Values estimated by a neural network for possibly hypothetical materials.

[ML-r2SCAN+rVV10] amorphous 58.7Al2O3·22.2SiO2·19CaO (remark: a learned potential made the glass): Young's modulus = 121 GPa
[ML-r2SCAN, quasi-harmonic to first order] Mg2Ta3V10Ru21 (P-4m2): direction-averaged linear expansion coefficient αL(300 K) computed with the r2SCAN functional = 7.1 10⁻⁶/K
[ML-r2SCAN meta-GGA] TmGaTe2 (R-3m), (10-11) surface: vacuum work function = 3.94 eV
[ML-HSE06 on a learned potential's paths] Ba2BeTe3 (Pnma), Be migration by the vacancy mechanism, charge: 2, path: the easiest: Em = 1.41 eV
[ML-r2SCAN meta-GGA] face-centered cubic Au, Sn at infinite dilution: solution enthalpy referenced to the pure solute element = 0.10 eV
[ML-r2SCAN+rVV10 with HSE06 band edges] SrCo4W2Se8S (P3), W vacancy (V_W) (remark: further charges may be stable): (0/1-) thermodynamic transition level above the valence band edge = 0.73 eV
[ML-r2SCAN meta-GGA] film of V3Ba on a-SiO2 (remark: a learned potential made the glass): work per unit area to separate the interface without relaxation = 2.18 J m⁻²
[an ML model of a dielectric-dependent hybrid with spin–orbit coupling] PbTi0.5Sn0.5O3–BaSnO3 heterointerface, pseudomorphic on KNb0.5Sb0.5O3(001) (remark: this method failed a lab check): valence band lineup (PbSn0.5Ti0.5O3 measured from BaSnO3) = 1.40 eV
[ML-r2SCAN and r2SCAN+rVV10] Ba4Te3S (Cmce): ε(0) = 12.7
[ML-r2SCAN+D3] a-Ge39Sb18Te43 (remark: a learned potential made the glass): estimated Eg excluding tail states = 0.94 eV
[ML-r2SCAN+rVV10 on a learned potential's paths] HgBeTe2 (P-4m2), Be vacancy diffusion, ion charge: 2, path: the easiest: Em = 1.38 eV
[ML-r2SCAN meta-GGA] Ir3Ag on amorphous Al2O3 with 2 O/nm² between them (remark: a learned potential made the glass): work per unit area to separate the interface without relaxation = 1.62 J m⁻²
[ML-r2SCAN+rVV10] K4Hg4S3O7(001) surface (P4_12_12): ionization potential = 4.53 eV
[ML-r2SCAN meta-GGA] Ta4CN(01-14) surface (P-3m1): vacuum work function = 4.08 eV
[ML-DD-RSH-CAM] La2Pd2O5 (P4_2/m), interstitial H atom (H_i) (remark: further charges may be stable): (0/1-) thermodynamic transition level above the valence band edge = 2.96 eV
[ML-PBE0] KV4NiH2O11 (P2_1/c): ion-clamped dielectric constant = 3.57
[ML-r2SCAN+rVV10] amorphous 74.7SnO2·8Ga2O3·6.9In2O3·10.3HfO2 (remark: a learned potential made the glass): formation energy relative to the pure elements = -1.96 eV atom⁻¹
[ML-r2SCAN meta-GGA] Mg2Pd5Ni5 (C2/m): estimated band gap = 0.00 eV
[ML-r2SCAN meta-GGA] Co2MnAl (I4mm), Co_Mn + Mn_Co antisite pair, charge: 0: antisite pair formation energy (nearby sites) = 0.00 eV
[ML-r2SCAN+rVV10] amorphous Sr22Sb11Te67 (remark: a learned potential made the glass): Young's modulus = 24.0 GPa
[ML-r2SCAN+U] La3BeGaO7 (P6_3): compression modulus = 124 GPa
[ML-r2SCAN meta-GGA] Ca(OH)F(100) surface (P-1), from the bulk band edges: ionization potential = 6.39 eV
[ML-r2SCAN meta-GGA] V6Cu3WO14 (R3), temperature: 300 K: kL (no isotope scattering) = 3.11 W/m·K
[ML-r2SCAN meta-GGA] amorphous Fe38Co29Nb23B10 (remark: a learned potential made the glass): gravimetric density = 8.17 g/cm³